{"formula": "amorphous B–Sr–Hf–Sc–O (31.3 at.% B, 3.6 at.% Sr, 3.2 at.% Hf, 2 at.% Sc and 59.9 at.% O)", "xc": "ML-r2SCAN with HSE06's shift", "remark": "a learned potential made the glass; this method failed a lab check", "estimated band gap energy by the Tauc method [eV]": 6.7}
{"formula": "amorphous As-S-Ga (25 at.% S and 22 at.% Ga, balance As)", "xc": "ML-r2SCAN+rVV10", "remark": "a learned potential made the glass", "density [g/cm3]": 4.3}
{"formula": "Nb2O5", "sg": "Pnma", "case": "(100) surface", "xc": "ML-RPBE", "H adsorption energy (RPBE) [eV]": 0.4}
{"formula": "GeAs4S7", "sg": "P-3m1", "case": "(0001) surface", "xc": "ML-RPBE", "H adsorption energy (RPBE) [eV]": 0.7}
{"formula": "Sn solute in Rh at 700 K", "xc": "ML-r2SCAN meta-GGA", "free energy of solute segregation to grain boundaries [eV]": -0.5}
{"formula": "Mg₂₁Nb₃ZnCu₇ intermetallic", "sg": "Pnma, orthorhombic", "case": "(001) surface", "xc": "ML-r2SCAN meta-GGA", "surface energy per unit area [J m⁻²]": 1.0}
{"formula": "a-SiO₂/a-HfO₂ heterostructure with a ternary oxide interlayer of 75 cation% Pr and 25 cation% Sr", "xc": "ML-r2SCAN meta-GGA", "remark": "a learned potential made the glass; this method failed a lab check; the HfO2 is largely crystalline", "threshold voltage shift ΔVth [V]": -0.80}
{"formula": "In2CuTe4", "sg": "P1", "xc": "ML-r2SCAN+rVV10", "rigidity modulus [GPa]": 13}